| Crystal | Functional | Remark | n-SBH [eV] |
|---|---|---|---|
| monolayer ZrNCl on PtTe | ML-r²SCAN+rVV10 with HSE06 band edges | this method failed a lab check | 0.29 |
| Fe(110)/1L-ZrSe2 junction | ML-r²SCAN+rVV10 with HSE06 band edges | this method failed a lab check | 0.31 |
| monolayer MoSe2 on AuAl2(111) | ML-r²SCAN+rVV10 with HSE06 band edges | this method failed a lab check | 0.64 |
| Pt3Sn(111)/1L-Sb2Te3 junction | ML-r²SCAN+rVV10 with HSE06 band edges | this method failed a lab check | -0.02 |
| Pd(100)/1L-α-In2Se3 (tetrahedral In down) junction | ML-r²SCAN+rVV10 with HSE06 band edges | this method failed a lab check | 0.42 |
| In(001)/1L-GaTe junction | ML-r²SCAN+rVV10 with HSE06 band edges | this method failed a lab check | 0.51 |
| NiTe2/1L-BiOBr junction | ML-r²SCAN+rVV10 with HSE06 band edges | this method failed a lab check | -0.15 |
| monolayer WS2 on PdBi2 | ML-r²SCAN+rVV10 with HSE06 band edges | this method failed a lab check | 0.34 |
| Cd(10-10)/1L-MoSSe (Se side down) junction | ML-r²SCAN+rVV10 with HSE06 band edges | this method failed a lab check | 0.68 |
| Nb2CS2/1L-BiOBr junction | ML-r²SCAN+rVV10 with HSE06 band edges | this method failed a lab check | 0.86 |
| Pd(110)/1L-phosphorene junction | ML-r²SCAN+rVV10 with HSE06 band edges | this method failed a lab check | 0.59 |
| Au(110)/1L-BiOI junction | ML-r²SCAN+rVV10 with HSE06 band edges | this method failed a lab check | -0.40 |
| NbS2/1L-ZrS3 junction | ML-r²SCAN+rVV10 with HSE06 band edges | this method failed a lab check | 1.46 |
| Fe(110)/1L-PbI2 junction | ML-r²SCAN+rVV10 with HSE06 band edges | this method failed a lab check | 0.66 |
| monolayer phosphorene on TiN(110) | ML-r²SCAN+rVV10 with HSE06 band edges | this method failed a lab check | 0.42 |
| 1T-TaSe2/1L-arsenene junction | ML-r²SCAN+rVV10 with HSE06 band edges | this method failed a lab check | 1.26 |
| graphite/1L-MoSSe (S side down) junction | ML-r²SCAN+rVV10 with HSE06 band edges | this method failed a lab check | 0.21 |
| Cu(100)/1L-SnSe2 junction | ML-r²SCAN+rVV10 with HSE06 band edges | this method failed a lab check | 0.14 |
| monolayer ZrS3 on Ir(110) | ML-r²SCAN+rVV10 with HSE06 band edges | this method failed a lab check | 0.31 |
| Ru(0001)/1L-HfSe2 junction | ML-r²SCAN+rVV10 with HSE06 band edges | this method failed a lab check | 0.26 |
| Ti2CCl2/1L-MoS2 junction | ML-r²SCAN+rVV10 with HSE06 band edges | this method failed a lab check | 0.56 |
| VTe2/1L-MoSSe (S side down) junction | ML-r²SCAN+rVV10 with HSE06 band edges | this method failed a lab check | 0.53 |
| monolayer MoSe2 on Pb(100) | ML-r²SCAN+rVV10 with HSE06 band edges | this method failed a lab check | 0.52 |
| Pt(100)/1L-BiOCl junction | ML-r²SCAN+rVV10 with HSE06 band edges | this method failed a lab check | 0.16 |
| Sc(10-10)/1L-WSi2N4 junction | ML-r²SCAN+rVV10 with HSE06 band edges | this method failed a lab check | 0.10 |
| NiTe2/1L-SnSe2 junction | ML-r²SCAN+rVV10 with HSE06 band edges | this method failed a lab check | 0.16 |
| In(001)/1L-SnS junction | ML-r²SCAN+rVV10 with HSE06 band edges | this method failed a lab check | 0.81 |
| ZrSiSe/1L-PdS2 junction | ML-r²SCAN+rVV10 with HSE06 band edges | this method failed a lab check | 0.92 |
| In(001)/1L-PdSe2 junction | ML-r²SCAN+rVV10 with HSE06 band edges | this method failed a lab check | 0.65 |
| ZrTe2/1L-Bi2Te3 junction | ML-r²SCAN+rVV10 with HSE06 band edges | this method failed a lab check | -0.07 |
| monolayer α-In2Se3 (octahedral In down) on PdTe2 | ML-r²SCAN+rVV10 with HSE06 band edges | this method failed a lab check | -0.30 |
| monolayer SnO on Ti3C2Cl2 | ML-r²SCAN+rVV10 with HSE06 band edges | this method failed a lab check | 2.50 |